Q: What does ML-DD-RSH-CAM give for Nb_Ti in pyrochlore thulium titanate (remark: further charges may be stable; 4f levels left out)?
A: The transition level above valence band (+1/0) is 4.33 eV.

Task: estimate the ML-DD-RSH-CAM result for As on Cl's site in Ca2(AsO4)Cl (Pbcm) (remark: further charges may be stable).
Answer: transition level above valence band (+1/0) 4.27 eV

Task: estimate the ML-HSE06 hybrid DFT result for Va_H in C7H3Br2N (#12) (remark: further charges may be stable).
Answer: transition level above valence band (+1/0) 1.44 eV

Task: estimate the ML-r²SCAN+rVV10 with HSE06 band edges result for Cl_S in lanthanum gold sulfide LaAuS2 (#58) (remark: further charges may be stable).
Answer: transition level above valence band (+1/0) 1.93 eV